Li₆CdZn₅V₅SbO₂₄ (011̄) surface (P1) by ML-r2SCAN meta-GGA → surface energy per unit area 0.69 J m-2
ordered NaAl₃.₅Ga₀.₅SiRu₂ (001) surface (P4/mmm) by ML-r2SCAN meta-GGA → surface energy per unit area 0.18 J m-2